Formula; Symmetry; System; Theory; Remark; Result
ScIr2/InP (100) contact; -; -; ML-r2SCAN with HSE06 band edges; this method failed a lab check; Schottky barrier Φn 0.2 eV
Ba3W2O9; R-3c; vanadium substitutional on tungsten, in the growth that favours it most; ML-r2SCAN with HSE06 band edges; further charges may be stable; formation energy with the Fermi level at midgap 0.8 eV
VCu3; Pm-3m; (221) surface; ML-DFT (PBEsol); -; specific surface energy 2.2 J m-2
monolayer HfSe2 on 1T-TaS2; -; -; ML-r2SCAN+rVV10 with HSE06 band edges; this method failed a lab check; Schottky barrier Φn 0.5 eV
Bi2B4S9; P-3c1; at 300 K; ML-DFT (r2SCAN); -; isotopically pure lattice thermal conductivity 1.8 W/m-K
LiAg6F12; P-1; -; ML-DFT (r2SCAN); -; predicted band-gap energy 0.3 eV
Li2U3Ti6Au; Cmmm; (021) facet; an ML model of the study of adsorption in HSE06+D4 (starting from r2SCAN's structures); -; COOH adsorption energy (HSE06+D4) -3.1 eV
TeFeSe; Pbca; -; ML-DFT (r2SCAN); without LO-TO splitting; highest-frequency Γ mode without LO–TO splitting 242 1/cm
K3MnO4; I-42m; -; ML-DFT (r2SCAN); -; shear elastic modulus 14 GPa
AgLiAl2S4; I-42m; (112) facet, from the bulk band edges; ML-DFT (r2SCAN); -; ionization energy 6.2 eV
AuGa/Ga2AsP (001) contact; -; -; ML-DFT (r2SCAN); -; specific interfacial energy 0.8 J m-2
Fe (110) on BaF2 (111); -; -; ML-r2SCAN+rVV10 with HSE06 band edges; -; Schottky barrier Φn 2.9 eV